Machine-learning estimates, not calculations

| crystal | functional | work of separation [J/m²] |
|---|---|---|
| Pm-3m LaCd(111) on P-6m2 NbN(10-10) | estimated r²SCAN+rVV10 | 2.1 |